# Surrogate-model predictions for known or invented materials (not calculations)

[an ML model of a dielectric-dependent hybrid + spin-orbit coupling] BaTiO3/K0.5Ag0.5NbO3 on BaSnO3(001) (remark: this method failed a lab check): conduction-band edge of K0.5Ag0.5NbO3 above that of BaTiO3 = -0.28 eV
[an ML model of a dielectric-dependent hybrid + spin-orbit coupling] KTaO3/BaGe0.5Sn0.5O3 interface, coherently strained to (001)-oriented BaSn0.5Ge0.5O3 (remark: this method failed a lab check): conduction-band edge of BaSn0.5Ge0.5O3 above that of KTaO3 = -1.74 eV
[an ML model of a dielectric-dependent hybrid + spin-orbit coupling] β-Al0.25In0.5Ga1.25O3/β-Al0.75In0.5Ga0.75O3 on β-Ga2O3(−201) (remark: this method failed a lab check): conduction-band edge of β-Al0.75In0.5Ga0.75O3 above that of β-Al0.25In0.5Ga1.25O3 = 0.24 eV
[an ML model of a dielectric-dependent hybrid + spin-orbit coupling] AgTaO3/KNbO3 on LaAl0.75Sc0.25O3(001) (remark: this method failed a lab check): conduction-band edge of KNbO3 above that of AgTaO3 = -0.85 eV
[an ML model of a dielectric-dependent hybrid + spin-orbit coupling] Ba0.5Pb0.5TiO3/K0.5Ag0.5NbO3 on SrSnO3(001) (remark: this method failed a lab check): conduction-band edge of K0.5Ag0.5NbO3 above that of Ba0.5Pb0.5TiO3 = -0.31 eV
[an ML model of a dielectric-dependent hybrid + spin-orbit coupling] NaTa0.25Sb0.75O3/KTa0.75Nb0.25O3 on AgNbO3(001) (remark: this method failed a lab check): conduction-band edge of KTa0.75Nb0.25O3 above that of NaTa0.25Sb0.75O3 = -0.22 eV
[an ML model of a dielectric-dependent hybrid + spin-orbit coupling] Pb0.5Sr0.5TiO3/CaTi0.25Zr0.75O3 interface, coherently strained to (001)-oriented Ba0.5Sr0.5Hf0.25Sn0.75O3 (remark: this method failed a lab check): conduction-band edge of CaZr0.75Ti0.25O3 above that of Sr0.5Pb0.5TiO3 = 0.96 eV
[an ML model of a dielectric-dependent hybrid + spin-orbit coupling] β-Al0.5Ga1.5O3/β-Al0.75In0.5Ga0.75O3 on β-Al0.25Ga1.75O3(010) (remark: this method failed a lab check): conduction-band edge of β-Al0.75In0.5Ga0.75O3 above that of β-Al0.5Ga1.5O3 = -0.57 eV
[an ML model of a dielectric-dependent hybrid + spin-orbit coupling] β-Ga0.75Al1.25O3/β-Al0.25In0.25Ga1.5O3 interface, coherently strained to (001)-oriented β-In0.25Ga1.75O3 (remark: this method failed a lab check): conduction-band edge of β-Al0.25In0.25Ga1.5O3 above that of β-Al1.25Ga0.75O3 = -1.01 eV
[an ML model of a dielectric-dependent hybrid + spin-orbit coupling] β-Ga0.75Al1.25O3/β-Ga1.25Al0.75O3 interface, coherently strained to (010)-oriented β-Al0.25Ga1.75O3 (remark: this method failed a lab check): conduction-band edge of β-Al0.75Ga1.25O3 above that of β-Al1.25Ga0.75O3 = -0.53 eV
[an ML model of a dielectric-dependent hybrid + spin-orbit coupling] β-Al1.5In0.25Ga0.25O3/β-Al0.5In0.25Ga1.25O3 on β-Al0.5Ga1.5O3(001) (remark: this method failed a lab check): conduction-band edge of β-Al0.5In0.25Ga1.25O3 above that of β-Al1.5In0.25Ga0.25O3 = -0.69 eV
[an ML model of a dielectric-dependent hybrid + spin-orbit coupling] β-AlGaO3/β-Ga2O3 on β-AlIn0.25Ga0.75O3(−201) (remark: this method failed a lab check): conduction-band edge of β-Ga2O3 above that of β-AlGaO3 = -0.84 eV
[an ML model of a dielectric-dependent hybrid + spin-orbit coupling] Na0.5K0.5NbO3/SrTiO3 interface, coherently strained to (001)-oriented LaAlO3 (remark: this method failed a lab check): conduction-band edge of SrTiO3 above that of K0.5Na0.5NbO3 = 0.65 eV
[an ML model of a dielectric-dependent hybrid + spin-orbit coupling] β-Al0.75In0.5Ga0.75O3/β-Ga1.75In0.25O3 interface, coherently strained to (001)-oriented β-Al0.5Ga1.5O3 (remark: this method failed a lab check): conduction-band edge of β-In0.25Ga1.75O3 above that of β-Al0.75In0.5Ga0.75O3 = -0.18 eV
[an ML model of a dielectric-dependent hybrid + spin-orbit coupling] BaTi0.75Zr0.25O3/PbZrO3 interface, coherently strained to (001)-oriented BaTiO3 (remark: this method failed a lab check): conduction-band edge of PbZrO3 above that of BaZr0.25Ti0.75O3 = 0.60 eV
[an ML model of a dielectric-dependent hybrid + spin-orbit coupling] PbSnO3/ScGaO3 interface, coherently strained to (001)-oriented KTaO3 (remark: this method failed a lab check): conduction-band edge of ScGaO3 above that of PbSnO3 = 1.85 eV
[an ML model of a dielectric-dependent hybrid + spin-orbit coupling] β-In0.5Al0.5GaO3/β-Ga0.5Al1.5O3 interface, coherently strained to (001)-oriented β-Al0.75Sc1.25O3 (remark: this method failed a lab check): conduction-band edge of β-Al1.5Ga0.5O3 above that of β-Al0.5In0.5GaO3 = 1.51 eV
[an ML model of a dielectric-dependent hybrid + spin-orbit coupling] LaGaO3/PbTiO3 on LSAT(001) (remark: this method failed a lab check): conduction-band edge of PbTiO3 above that of LaGaO3 = -2.19 eV
[an ML model of a dielectric-dependent hybrid + spin-orbit coupling] Bi0.5La0.5InO3/SrSnO3 interface, coherently strained to (001)-oriented LaGaO3 (remark: this method failed a lab check): conduction-band edge of SrSnO3 above that of La0.5Bi0.5InO3 = -0.84 eV
[an ML model of a dielectric-dependent hybrid + spin-orbit coupling] Bi0.5La0.5LuO3/NaSb0.5Ta0.5O3 interface, coherently strained to (001)-oriented LaScO3 (remark: this method failed a lab check): conduction-band edge of NaTa0.5Sb0.5O3 above that of La0.5Bi0.5LuO3 = -0.66 eV
[an ML model of a dielectric-dependent hybrid + spin-orbit coupling] β-AlGaO3/β-AlGa0.75In0.25O3 interface, coherently strained to (001)-oriented β-Al0.5In0.25Ga1.25O3 (remark: this method failed a lab check): conduction-band edge of β-AlIn0.25Ga0.75O3 above that of β-AlGaO3 = -0.34 eV
[an ML model of a dielectric-dependent hybrid + spin-orbit coupling] SrTiO3/BiGa0.5Al0.5O3 interface, coherently strained to (001)-oriented Na0.5Ag0.5NbO3 (remark: this method failed a lab check): conduction-band edge of BiAl0.5Ga0.5O3 above that of SrTiO3 = 0.11 eV
[an ML model of a dielectric-dependent hybrid + spin-orbit coupling] BaGe0.5Ti0.5O3/PbGe0.75Zr0.25O3 interface, coherently strained to (001)-oriented BiSc0.25In0.75O3 (remark: this method failed a lab check): conduction-band edge of PbZr0.25Ge0.75O3 above that of BaTi0.5Ge0.5O3 = -0.35 eV
[an ML model of a dielectric-dependent hybrid + spin-orbit coupling] β-Al1.25In0.25Ga0.5O3/β-Al1.25In0.5Ga0.25O3 on β-AlIn0.25Ga0.75O3(−201) (remark: this method failed a lab check): conduction-band edge of β-Al1.25In0.5Ga0.25O3 above that of β-Al1.25In0.25Ga0.5O3 = -0.14 eV
[an ML model of a dielectric-dependent hybrid + spin-orbit coupling] β-Al1.25In0.5Ga0.25O3/β-Al1.25In0.25Ga0.5O3 interface, coherently strained to (010)-oriented β-Ga2O3 (remark: this method failed a lab check): conduction-band edge of β-Al1.25In0.25Ga0.5O3 above that of β-Al1.25In0.5Ga0.25O3 = 0.36 eV
[an ML model of a dielectric-dependent hybrid + spin-orbit coupling] β-Ga0.75Al1.25O3/β-Ga1.25Al0.75O3 interface, coherently strained to (001)-oriented β-Al0.5Ga1.5O3 (remark: this method failed a lab check): conduction-band edge of β-Al0.75Ga1.25O3 above that of β-Al1.25Ga0.75O3 = -0.49 eV
[an ML model of a dielectric-dependent hybrid + spin-orbit coupling] Sr0.5Pb0.5ZrO3/Sr0.5Pb0.5HfO3 on BaSn0.5Ti0.5O3(001) (remark: this method failed a lab check): conduction-band edge of Sr0.5Pb0.5HfO3 above that of Sr0.5Pb0.5ZrO3 = -0.14 eV
[an ML model of a dielectric-dependent hybrid + spin-orbit coupling] β-Al0.25In0.25Ga1.5O3/β-AlGa0.75In0.25O3 interface, coherently strained to (−201)-oriented β-Ga2O3 (remark: this method failed a lab check): conduction-band edge of β-AlIn0.25Ga0.75O3 above that of β-Al0.25In0.25Ga1.5O3 = 0.52 eV
[an ML model of a dielectric-dependent hybrid + spin-orbit coupling] Ca0.5Ba0.5HfO3/SrTi0.75Hf0.25O3 interface, coherently strained to (001)-oriented LaAl0.25Sc0.75O3 (remark: this method failed a lab check): conduction-band edge of SrHf0.25Ti0.75O3 above that of Ba0.5Ca0.5HfO3 = -1.80 eV
[an ML model of a dielectric-dependent hybrid + spin-orbit coupling] Sr0.5Ca0.5SnO3/Ba0.5Sr0.5Hf0.5Ge0.5O3 on Ba0.5Ca0.5Sn0.75Ti0.25O3(001) (remark: this method failed a lab check): conduction-band edge of Ba0.5Sr0.5Hf0.5Ge0.5O3 above that of Sr0.5Ca0.5SnO3 = 2.43 eV
[an ML model of a dielectric-dependent hybrid + spin-orbit coupling] PbSn0.25Zr0.75O3/SrTi0.25Hf0.75O3 interface, coherently strained to (001)-oriented SrTiO3 (remark: this method failed a lab check): conduction-band edge of SrHf0.75Ti0.25O3 above that of PbZr0.75Sn0.25O3 = 0.69 eV
[an ML model of a dielectric-dependent hybrid + spin-orbit coupling] β-Ga0.75Al1.25O3/β-Al0.25In0.5Ga1.25O3 interface, coherently strained to (001)-oriented β-Al0.75Ga1.25O3 (remark: this method failed a lab check): conduction-band edge of β-Al0.25In0.5Ga1.25O3 above that of β-Al1.25Ga0.75O3 = -1.44 eV